The (101) surface of IrZn (space group P4/mmm) was studied in ML-r2SCAN, where its r²SCAN ΔE_ads(O) equals 0.4 eV.
Within ML-RPBE, the (111) surface of NiRu₄Ge₃ (space group Pmmm, orthorhombic) is found to have a RPBE adsorption energy of H of -0.5 eV.
The (001) surface of Zn₂Rh₄Ag₅ (space group I4/mmm, tetragonal) was studied in ML-r2SCAN, where its E_ads of CO (r2SCAN) equals -0.5 eV.
Within ML-RPBE, the (0001) surface of Sn₂TlCd₂Ni₆ (space group R3̄m, rhombohedral) is found to have a RPBE adsorption energy of H of 0.0 eV.
Within ML-RPBE, the (112) surface of Ta₂NiB₄ (space group Immm, orthorhombic) is found to have a RPBE adsorption energy of H of -0.4 eV.
Within an ML model of the study of adsorption in HSE06+D4 (starting from r²SCAN's structures), the (001) surface of NbAl3Fe4Ir4 (space group I4/mmm) is found to have a H adsorption energy (HSE06+D4) of -0.7 eV.
Within ML-RPBE, the (101̄1) surface of Be₄P₂S (space group R3̄m, rhombohedral) is found to have a RPBE adsorption energy of C of 4.2 eV.
The (0001) surface of Sr3Y2 (space group P63/mmc) was studied in ML-r2SCAN, where its E_ads of OH (r2SCAN) equals -2.7 eV.
The (101̄0) surface of AgTi₃C₂ (space group P6₃/mmc, hexagonal) was studied in an ML model of the study of adsorption in HSE06+D4 (starting from r²SCAN's structures), where its H adsorption energy (HSE06+D4) equals -1.1 eV.
Within ML-r2SCAN, the (10-14) surface of HfZrPN (space group R3m) is found to have a r²SCAN ΔE_ads(F) of -2.5 eV.
The (314̄0) surface of InRhHf (space group P6̄2m, hexagonal) was studied in ML-RPBE, where its RPBE adsorption energy of CO equals -1.5 eV.
The (21-31) surface of LuLa3O6 (space group R-3) was studied in ML-RPBE, where its RPBE adsorption energy of H equals 0.1 eV.
The (011) surface of AlFe₃Mn₄ (space group Immm, orthorhombic) was studied in ML-RPBE, where its RPBE adsorption energy of S equals -2.4 eV.
Within an ML model of the study of adsorption in HSE06+D4 (starting from r²SCAN's structures), the (310) surface of CoFe₄Sb₄ (space group I4/m, tetragonal) is found to have a H adsorption energy (HSE06+D4) of -0.2 eV.
The (210) surface of NiMoP (space group Pnma, orthorhombic) was studied in ML-RPBE, where its RPBE adsorption energy of O equals -0.5 eV.
Within an ML model of the study of adsorption in HSE06+D4 (starting from r²SCAN's structures), the (100) surface of HgAuRe₂Ni₃ (space group P4/mmm, tetragonal) is found to have an O adsorption energy (HSE06+D4) of 0.4 eV.
Within ML-RPBE, the (011̄2) surface of ordered TiSe₁.₅Te₀.₅ (space group R3̄m, rhombohedral) is found to have a RPBE adsorption energy of N of 0.8 eV.
The (0001) surface of IrSi (space group P6/mmm, hexagonal) was studied in ML-RPBE, where its RPBE adsorption energy of O equals 0.0 eV.
Within ML-RPBE, the (011̄2) surface of SnAg₂Li₂ (space group R3̄m, rhombohedral) is found to have a RPBE adsorption energy of OH of -1.1 eV.
Within ML-r2SCAN, the (102) surface of Ca₄O₃ (space group Pmmn, orthorhombic) is found to have a r²SCAN ΔE_ads(S) of -3.3 eV.
The (011) surface of Pb₂Sc₃Hf₃N₃ (space group I222, orthorhombic) was studied in ML-RPBE, where its RPBE adsorption energy of OH equals -2.1 eV.
Within ML-RPBE, the (110) surface of α-Cr is found to have a RPBE adsorption energy of C of 1.3 eV.
Within ML-RPBE, the (120) surface of Sc₄BaTe₇ (space group P2₁/c, monoclinic) is found to have a RPBE adsorption energy of H of 0.4 eV.
The (0001) surface of Sr4Sb2O9 (space group P-3c1) was studied in an ML model of the study of adsorption in HSE06+D4 (starting from r²SCAN's structures), where its S adsorption energy (HSE06+D4) equals 0.3 eV.